Surrogate-model predictions

Au, vacancy-assisted diffusion of substitutional Mg on Au sites by surrogate DFT-r2SCAN -> migration barrier 0.6 eV
cubic diamond (C), Cl_i-As_C by surrogate DFT-HSE06 (remark: shallow levels aren't counted) -> E(0/-) - E_VBM 5.1 eV
monoclinic ZrO2, In_Zr-Ge_Zr by estimated DFT-HSE06 (remark: shallow levels aren't counted) -> E(2+/+) - E_VBM 0.26 eV
BAs (F-43m), Sb migration by the interstitial mechanism, zinc-blende, charge 0 by ML-predicted DFT-r2SCAN -> migration barrier 1.66 eV
beta-SiC, Cl_i-V_Si by ML-estimated DFT-HSE06 (remark: shallow levels aren't counted) -> E(0/-) - E_VBM 1.93 eV
AlN, Ti_Al-As_Al by ML-estimated DFT-HSE06 -> binding energy of the complex (As_Al^0 + Ti_Al^- → (As_Al-Ti_Al)^-, isolated defects minus complex) 0.79 eV
α-quartz SiO2 (P3221), Re on Si's site next to S on O's site by surrogate DFT-HSE06 (remark: shallow levels aren't counted) -> E(3+/2+) - E_VBM 0.62 eV
Si, H_i-P_Si by ML-predicted DFT-HSE06 (remark: shallow levels aren't counted) -> E(2+/0) - E_VBM 0.08 eV
ZnTe (F-43m), Ge migration by the vacancy mechanism, zinc-blende, on Zn's site, paired with a vacancy of Zn, charge -2 by ML-estimated DFT-r2SCAN -> migration barrier 1.57 eV
cuprite (Cu2O), C_i-Al_Cu by surrogate DFT-HSE06 (remark: shallow levels aren't counted) -> E(+/0) - E_VBM 0.79 eV
2H-WSe2 (#194), V_Se-K_W by surrogate DFT-HSE06 (remark: shallow levels aren't counted) -> E(2-/3-) - E_VBM 1.36 eV
zinc blende BN, Zr_B-Si_B by estimated DFT-HSE06 -> binding energy of the complex (Si_B^- + Zr_B^- → (Si_B-Zr_B)^2-, isolated defects minus complex) 1.58 eV